A fitted model's guesses for possibly hypothetical materials (not calculations)

Calculations on amorphous Ga53Mg47 oxide with ML-r²SCAN (remark: a learned potential made the glass) yield a static k value of 10.8.

With ML-r2SCAN+U, with HSE06's ε∞, we obtain for Mo$_{3}$O$_{9}$Ra$_{2}$ in P2$_{1}$, no. 4 an ε$_{s}$ of 17.8.

With ML-r2SCAN+rVV10, we obtain for the ZrTe$_{2}$(0001)/TaB$_{2}$(10$\bar{1}$2) interface, coincidence cell 4 (remark: this method failed a lab check) a work of separation of 1.42 J m-2.

With ML-r2SCAN+rVV10 with HSE06 band edges, we obtain for ML MoTe$_{2}$ supported on Pb(110) (remark: this method failed a lab check) a barrier height Φ$_{Bn}$ of 0.42 eV.

Calculations on a neutral Al vacancy defect (VAl) in Al$_{4}$Pd$_{2}$Si$_{13}$Ta in P4$_{2}$/m, no. 84 (Al-rich) with ML-r²SCAN yield a defect formation energy of 1.60 eV.

Calculations on Ca6PdIn5 in Immm with ML-r²SCAN yield a modulus of rigidity of 20.8 GPa.

Calculations on KrF$_{2}$(101) covered by CuGaO$_{2}$(01$\bar{1}$2) with ML-r2SCAN+rVV10 with HSE06 band edges yield a VBM of CuGaO$_{2}$ relative to KrF$_{2}$ of 2.36 eV.

With ML-r2SCAN+rVV10 and HSE06, we obtain for MnPRb in P4/nmm, no. 129 a high-frequency dielectric constant of 6.38.

Calculations on amorphous Cu83Ca17 oxynitride with 31% N with ML-r2SCAN+rVV10 (remark: a learned potential made the glass) yield a Young's modulus of elasticity of 69 GPa.

With ML-HSE, we obtain for Cs2PtSe2 in Immm an estimated E$_{g}$ of 2.08 eV.

Calculations on In0.625Ga0.375As0.4375Sb0.5625/In0.625Ga0.375As0.5P0.5 on InP(001) with ML-HSE06 with spin–orbit coupling (remark: this method failed a lab check) yield a CBM of In$_{0.625}$Ga$_{0.375}$As$_{0.5}$P$_{0.5}$ relative to In$_{0.625}$Ga$_{0.375}$As$_{0.4375}$Sb$_{0.5625}$ of -0.09 eV.

With ML-r²SCAN, we obtain for Au$_{2}$MgSi$_{2}$Y in P$\bar{3}$m1, no. 164 a ΔE$_{f}$ of -0.58 eV atom⁻¹.

Calculations on Cs$_{2}$KP in P6$_{3}$/mmc, no. 194 (at 300 K) with ML-r2SCAN+rVV10 yield a lattice thermal conductivity κ$_{pure}$ of isotopically pure material of 0.63 W/mK.

Calculations on Ba2ScAlS5 in Cmc21 with ML-r2SCAN+rVV10 yield a bulk modulus B of 49.0 GPa.

Calculations on Fr2InAgSe5 in C2/m with ML-r2SCAN+rVV10 yield a directionally averaged lattice thermal conductivity κ$_{l}$ at 300 K for a monoisotopic composition (Peierls–Boltzmann equation, r2SCAN) of 0.43 W/mK.

Calculations on C14H28N2O8 in P-1 with ML-r2SCAN+rVV10 yield an estimated E$_{g}$ of 4.87 eV.

Calculations on Sr$_{2}$SnS$_{4}$(100) covered by AlGaAs$_{2}$(100) [zincblende (110)], coincidence cell 2 with ML-r2SCAN+rVV10 with HSE06 band edges yield a VBM of AlGaAs$_{2}$ relative to Sr$_{2}$SnS$_{4}$ of 1.85 eV.

Calculations on a CaMg$_{2}$ contact to GaP(100) with ML-r²SCAN yield an energy per unit interface area of -0.79 J m-2.

Calculations on a (410)-oriented surface of SeTe$_{3}$Zn$_{4}$ in Pmn2$_{1}$, no. 31 with ML-BEEF-vdW, on RPBE's structures yield a BEEF-vdW-computed energy of adsorption for CO of -0.30 eV.

Calculations on monoclinic ZrO$_{2}$(110) covered by BaAu$_{2}$O$_{4}$(100) with ML-r2SCAN+rVV10 with HSE06 band edges yield a VBM of BaAu$_{2}$O$_{4}$ relative to ZrO$_{2}$ of 0.54 eV.

With ML-r2SCAN with HSE06 band edges, we obtain for Zr substituting for Cd (ZrCd) in Suzuki phase CdCl$_{8}$Na$_{6}$ (remark: further charges may be stable) a transition level ε(0/+) measured from the VBM of 4.06 eV.

With ML-r2SCAN+rVV10, we obtain for the NdHg(110)/KAlF$_{4}$(001) interface (remark: this method failed a lab check) a work of separation of 0.30 J m-2.

With ML-r²SCAN, we obtain for RuSbS in Pmn21 a modulus of rigidity of 84 GPa.

Calculations on a Mo$_{2}$N contact to InGaAs$_{2}$(001) with ML-r²SCAN yield an energy per unit interface area of 1.06 J m-2.